Estimates, from a fitted model

For each compound: ML-estimated indentation hardness [GPa]; ML-estimated Debye temperature [kelvin]; ML-estimated mean atomic volume [Å^3]
CoFeNiRh | 1.76 386 12.15
Re0.95Ru0.05 | 6.3 411 14.63
Au6S5 [C2/c, no. 15] | 1.26 130 21.5
Zr3Sn4 | 4.90 304 22.5
HfTiTaNbC4 [Fm-3m, no. 225] | 29.8 645 11.23
Ti0.41Hf0.59B2 | 22.1 841 9.31
BBrSe | 1.69 148 26.2
Ti2B0.06C0.94S | 8.5 757 12.52